Learned estimates of DFT results for real and hypothetical materials:

At the ML-r2SCAN+rVV10 level, Sb₂Te₃ (0001) on top of PbS (100) (remark: this method failed a lab check) shows an ideal work of separation of 0.36 J m-2.
According to ML-r2SCAN+rVV10 with HSE06 band edges, Mo(110) on ZnTiO3(0001) (ilmenite structure) has an n-type barrier height of 1.08 eV.